Machine-learning estimates, not calculations

{"formula": "I4/m Ti5Se4(100) on P63/mmc Ru(10-11)", "xc": "ML-predicted r²SCAN+rVV10", "work per unit area to separate the interface into two free surfaces [J m-2]": 2.4}
{"formula": "Ti(0001) grown on Li2S(111)", "xc": "ML-predicted r²SCAN+rVV10", "remark": "this method failed a lab check: work of separation", "work per unit area to separate the interface into two free surfaces [J m-2]": 0.9}
{"formula": "SnSb2Te4(0001) grown on monoclinic BiVO4(010)", "xc": "ML-predicted r²SCAN+rVV10", "work per unit area to separate the interface into two free surfaces [J m-2]": 0.3}
{"formula": "NdS(100) grown on ScB12(100)", "xc": "ML-predicted r²SCAN+rVV10", "work per unit area to separate the interface into two free surfaces [J m-2]": 1.9}
{"formula": "TiN(001)/W5Si3-structured W5Si3(101) interface", "xc": "ML-predicted r²SCAN+rVV10", "remark": "this method has passed no lab check, and failed one on pairs that react", "reversible work per unit area to separate the interface into two free surfaces [J m-2]": 2.9}
{"formula": "P6/mmm ScB2(11-20) on I4/mmm Pt2Si(112)", "xc": "ML-predicted r²SCAN+rVV10", "work per unit area to separate the interface into two free surfaces [J m-2]": 3.8}
{"formula": "Fm-3m TiC(100) on Pbcn FeAl3Si2(001)", "xc": "ML-predicted r²SCAN+rVV10", "work per unit area to separate the interface into two free surfaces [J m-2]": 3.1}
{"formula": "La2Sn2O7(100) grown on AlP(100)", "xc": "ML-predicted r²SCAN+rVV10", "work per unit area to separate the interface into two free surfaces [J m-2]": 4.1}
{"formula": "MgPd(100) grown on CrO2(100)", "xc": "ML-predicted r²SCAN+rVV10", "work per unit area to separate the interface into two free surfaces [J m-2]": 2.9}
{"formula": "Hf(0001)/orthorhombic perovskite-structured LaScO3(010) interface", "xc": "ML-predicted r²SCAN+rVV10", "remark": "this method failed a lab check: a work of adhesion's change between two substrates", "reversible work per unit area to separate the interface into two free surfaces [J m-2]": 2.1}
{"formula": "Pm-3m ZrRh3(111) on Pbcn MgNb2O6(100)", "xc": "ML-predicted r²SCAN+rVV10", "remark": "this method failed a lab check: work of separation", "work per unit area to separate the interface into two free surfaces [J m-2]": 1.7}
{"formula": "ZrC(100) grown on tetragonal MoO2(100)", "xc": "ML-predicted r²SCAN+rVV10", "work per unit area to separate the interface into two free surfaces [J m-2]": 1.2}
{"formula": "NbRu(101) grown on LuNiSb(110)", "xc": "ML-predicted r²SCAN+rVV10", "remark": "this method failed a lab check: work of separation", "work per unit area to separate the interface into two free surfaces [J m-2]": 3.2}
{"formula": "NiAl(110) grown on BaHI(001)", "xc": "ML-predicted r²SCAN+rVV10", "remark": "this method failed a lab check: work of separation", "work per unit area to separate the interface into two free surfaces [J m-2]": 0.3}
{"formula": "CoGe2(111) grown on PtSb(10-10)", "xc": "ML-predicted r²SCAN+rVV10", "work per unit area to separate the interface into two free surfaces [J m-2]": 1.4}
{"formula": "Nb(110) grown on Ag(110)", "xc": "ML-predicted r²SCAN+rVV10", "work per unit area to separate the interface into two free surfaces [J m-2]": 2.9}
{"formula": "ZrN(100) grown on Na2S(111)", "xc": "ML-predicted r²SCAN+rVV10", "remark": "this method failed a lab check: work of separation", "work per unit area to separate the interface into two free surfaces [J m-2]": 0.5}
{"formula": "MoP2(010) grown on TiB2(0001)", "xc": "ML-predicted r²SCAN+rVV10", "work per unit area to separate the interface into two free surfaces [J m-2]": 4}
{"formula": "tetragonal BaTiO3(100) grown on Sc4C3(110)", "xc": "ML-predicted r²SCAN+rVV10", "work per unit area to separate the interface into two free surfaces [J m-2]": 2.8}
{"formula": "Fe(110) grown on Rb2PbCl6(111)", "xc": "ML-predicted r²SCAN+rVV10", "remark": "this method failed a lab check: work of separation", "work per unit area to separate the interface into two free surfaces [J m-2]": 1.9}
{"formula": "CuPd(110)/rhombohedral MoB2-structured MoB2(01−12) interface", "xc": "ML-predicted r²SCAN+rVV10", "remark": "this method has passed no lab check, and failed one on pairs that react", "reversible work per unit area to separate the interface into two free surfaces [J m-2]": 3.5}
{"formula": "HfMo2(111) grown on LaGaO3(110)", "xc": "ML-predicted r²SCAN+rVV10", "remark": "this method failed a lab check: work of separation", "work per unit area to separate the interface into two free surfaces [J m-2]": 3.1}
{"formula": "LiZnN(110) grown on Ca3SnO(110)", "xc": "ML-predicted r²SCAN+rVV10", "work per unit area to separate the interface into two free surfaces [J m-2]": 1.4}
{"formula": "As(0001) grown on KYS2(10-14)", "xc": "ML-predicted r²SCAN+rVV10", "remark": "this method failed a lab check: work of separation", "work per unit area to separate the interface into two free surfaces [J m-2]": 0.3}
{"formula": "CuAl(001) grown on IrAs3(100)", "xc": "ML-predicted r²SCAN+rVV10", "remark": "this method failed a lab check: work of separation", "work per unit area to separate the interface into two free surfaces [J m-2]": 2.1}
{"formula": "ZrN(100) grown on GaP(110)", "xc": "ML-predicted r²SCAN+rVV10", "remark": "this method failed a lab check: work of separation", "work per unit area to separate the interface into two free surfaces [J m-2]": 1.3}
{"formula": "I4/mmm Na3PaF8(110) on P21/m HfS3(001)", "xc": "ML-predicted r²SCAN+rVV10", "work per unit area to separate the interface into two free surfaces [J m-2]": 0.2}
{"formula": "TiGe2(111) grown on NiB(110)", "xc": "ML-predicted r²SCAN+rVV10", "work per unit area to separate the interface into two free surfaces [J m-2]": 3.1}
{"formula": "NbSe2(0001) grown on NiPS3(001)", "xc": "ML-predicted r²SCAN+rVV10", "remark": "this method failed a lab check: work of separation", "work per unit area to separate the interface into two free surfaces [J m-2]": 0.4}
{"formula": "InBi(001) grown on Pt2Si(101)", "xc": "ML-predicted r²SCAN+rVV10", "work per unit area to separate the interface into two free surfaces [J m-2]": 1.3}
{"formula": "Tc(0001) grown on Nb2Se(001)", "xc": "ML-predicted r²SCAN+rVV10", "work per unit area to separate the interface into two free surfaces [J m-2]": 2.4}
{"formula": "Pm-3m NbIr3(110) on P-4m2 AlInP2(001) [zincblende (100)]", "xc": "ML-predicted r²SCAN+rVV10", "remark": "this method failed a lab check: work of separation", "work per unit area to separate the interface into two free surfaces [J m-2]": 2.9}